Neither calculated nor measured, every value below is a machine-learned model's estimate of what the named method would find. Some random noise has been added.

Next is Te on O's site next to interstitial Nb in ZrSiO4 (I41/amd), where ML-hybrid DFT (HSE06) puts the association energy for neutral pair from neutral constituents (positive means attraction) at 0.4 eV.
Based on ML-hybrid DFT (HSE06), the binding energy Eb for neutral defects (positive if bound) for a defect pair of a vacant tungsten site and a tungsten interstitial (Va_W–W_i) in 2H-WSe2 is estimated at about 6.63 eV.
The short answer is that the ML-hybrid DFT (HSE06) E_bind (neutral pair from neutral constituents, positive = bound) for a complex of interstitial Fe and P at the Se position in zinc-blende ZnSe (F-43m, cubic) is about 2.4 eV.
The binding energy E$_b$ (neutral pair from neutral constituents, positive = bound) that ML-hybrid DFT (HSE06) assigns to the vacancy-Ca pair (VO–CaLa) in hexagonal La$_2$O$_3$ is 3.97 eV.
Method: ML-hybrid DFT (HSE06); property: binding energy (positive if they attract) (between neutral defects); structure: a nearest-neighbor Se(O)–Pt(i) pair in rhombohedral LaAlO3 (R-3c); value: 0.3 eV.
System: a complex of the boron interstitial and a gallium-for-cerium substitution in ceria (CeO2) (Fm-3m); functional: ML-hybrid DFT (HSE06); pairing energy (neutral defects, energy released on pairing): 3.5 eV.
Question: For As on Sb's site next to interstitial Mn in zinc-blende GaSb (F-43m), what is the binding energy Eb for neutral pair from neutral constituents (energy released on pairing) in ML-hybrid DFT (HSE06)? Answer: 0.3 eV.
If ML-hybrid DFT (HSE06) is used for Mo in an interstitial position complexed with Al in an interstitial position in sinoite (disilicon dinitride oxide), the resulting binding energy (neutral pair from neutral constituents, positive means attraction) is 2.3 eV.
If ML-hybrid DFT (HSE06) is used for Bi on O's site next to S on O's site in rutile GeO2 (P42/mnm), the resulting E_bind (isolated defects minus complex) for neutral pair from neutral constituents is about -0.1 eV.
ML-hybrid DFT (HSE06) puts the binding energy of the complex for neutral defects (isolated defects minus complex) for the Ta–Mo complex (Ta$_{i}$–Mo$_{Ga}$) in alpha-GaN at 1.0 eV.
Estimated association energy (positive means attraction) for neutral defects for a defect pair of C in an interstitial position and vanadium in an interstitial position in zircon-type ZrSiO4 (ML-hybrid DFT (HSE06)): 4.2 eV.
The table lists the ML-hybrid DFT (HSE06) binding energy (positive if they attract) (between neutral defects) for a Ti–Li defect pair (Ti_i–Li_i) in zinc-blende ZnS as 0.4 eV.
We report the ML-hybrid DFT (HSE06) E_bind (neutral defects, > 0 is attractive) for a P–Mo defect pair (P_Ga–Mo_In) in CuAu-I ordered In0.5Ga0.5As (P-4m2, alloy in an ordered configuration) as 0.87 eV.
[ML-hybrid DFT (HSE06)] The pair binding energy for neutral pair from neutral constituents (positive means attraction) for Bi on O's site next to Cu on Al's site in theta-Al2O3 (C2/m) is 3.8 eV.
ML-hybrid DFT (HSE06) predicts the pair binding energy (energy of the isolated neutral defects minus that of the neutral pair) for a single zirconium atom replacing Te adjacent to the cobalt adatom in ML MoTe2 to be 1.9 eV.
The value we adopt for the ML-hybrid DFT (HSE06) binding energy for neutral defects (energy released on pairing) of the Cl_O-Ta_i associate in beta-Ga2O3 is about -1.63 eV.
The ML-hybrid DFT (HSE06) value of the complex binding energy (energy cost of separating the pair) for neutral defects for the (H_O + As_Zr) complex in zircon-type ZrSiO4 is 4.83 eV.
